Estimates, from a fitted model

Columns: ML-estimated Debye temperature Θ_D [K]; ML-estimated volume per atom V₀ [Å³]
HoSMg4: 336 23
intermetallic Ti0.9Al0.1: 428 17.3
LaAs12Au4 [Im-3]: 241 22
intermetallic SrNi1.2Pt0.8: 226 18.4
Ba0.85As12Ir3.7W0.3 [Im-3]: 303 19.1
nickel lithium cobalt phosphide NiLi0.02Co0.98P: 443 11.1
nickel iron silicide NiFe4Si12: 685 12.9
intermetallic YLaCo7: 274 15.2
intermetallic V0.1Mn0.9: 432 12.6
technetium palladium iodide TcPdI5: 109 34
LaZn2Ni2C: 327 15.0
NaSrBi: 194 33
barium zinc iridium oxide Ba3ZnIrO6: 293 15.5
europium gallium arsenide EuGaAs: 236 25
magnesium palladium boride Mg2Pd3B: 296 14.0
KN2B2: 496 13.7